Estimates for ideal, clean interfaces

| Formula | Method | Remark | Result |
|---|---|---|---|
| LuIr2(111)/RuAl2(001) junction | ML-r2SCAN+rVV10 | this method failed a lab check: work of separation | work of separation per unit area 4.25 J m⁻² |
| Hf(0001) on B-ended AlB2(0001) (aluminium diboride structure) | ML-r2SCAN+rVV10 | this method has passed no lab check, and failed one on pairs that react | interface separation energy 5.33 J m⁻² |
| Cr3C2(001)/BaMoO3(110) junction | ML-r2SCAN+rVV10 | - | work of separation per unit area 2.5 J m⁻² |
| Nb4N5(001)/MgAg(100) junction | ML-r2SCAN+rVV10 | - | work of separation per unit area 1.8 J m⁻² |